formula, space group, functional, Im ε_inter at ħω = 0.5 eV
intermetallic La3Rh2Al9, No. 71, ML-r2SCAN meta-GGA, 49
lanthanum platinum phosphide (LaPt5P3), No. 63, ML-r2SCAN meta-GGA, 44
intermetallic Th4Zr3Al23Ru3, No. 221, ML-r2SCAN meta-GGA, 63
intermetallic Au5Sn7, No. 12, ML-r2SCAN+rVV10, 153